| Compound | Space group | Case | Functional | Remark | Transition level ε(0/−1) measured from the VBM [eV] |
|---|---|---|---|---|---|
| orthorhombic Zn$_4$CdSe$_4$S | Imm2 | Li on the Zn site | ML-r2SCAN with HSE06 band edges | further charges may be stable | 0.1 |
| monoclinic MoGa$_2$O$_6$ | C2 | native Ga interstitial | ML-r2SCAN with HSE06 band edges | further charges may be stable | 4.1 |
| ferroelectric orthorhombic HfO$_2$ | - | Ti on the Hf site | ML-hybrid DFT (HSE06) | further charges may be stable | 3.7 |
| Cd2SnSiP4 | I-4 | Sb on Sn's site | ML-hybrid DFT (HSE06) | further charges may be stable | 1.8 |
| RuP2 | C2/c | P vacancy | ML-r2SCAN with HSE06 band edges | further charges may be stable | 0.7 |
| orthorhombic Pa$_2$O$_5$ | Pmmn | Si on the Pa site | ML-r2SCAN+rVV10 with HSE06 band edges | further charges may be stable | 3.3 |
| orthorhombic BeSiN$_2$ | Pna2$_1$ | N-on-Si antisite defect | ML-r2SCAN with HSE06 band edges | further charges may be stable | 3.5 |
| monoclinic RbBS$_3$ | P2$_1$/c | P on the S site | ML-r2SCAN+rVV10 with HSE06 band edges | further charges may be stable | 1.3 |
| orthorhombic ThTlLiS$_3$ | Cmcm | Th-on-Tl antisite defect | ML-r2SCAN with HSE06 band edges | further charges may be stable | 2.9 |
| hexagonal RaZnCO$_3$F$_2$ | P6$_3$/m | S on the F site | ML-r2SCAN with HSE06 band edges | further charges may be stable | 3.0 |
| orthorhombic Sb$_2$O$_2$Se | Fmm2 | C on the Sb site | ML-r2SCAN+rVV10 with HSE06 band edges | further charges may be stable | 0.2 |
| cubic VCu$_3$S$_4$ | P-43m | vanadium-on-Cu antisite defect | ML-hybrid DFT (HSE06) | further charges may be stable | 1.6 |
| half-Heusler RuTaSb | - | vanadium on the Sb site | ML-hybrid DFT (HSE06) | further charges may be stable | 0.5 |
| Cd3Al2As4 | C2/c | As vacancy | ML-DD-RSH-CAM | further charges may be stable | 0.8 |
| K2Ca6Si4O15 | P2/c | Sc on Si's site | ML-r2SCAN with HSE06 band edges | further charges may be stable | 1.5 |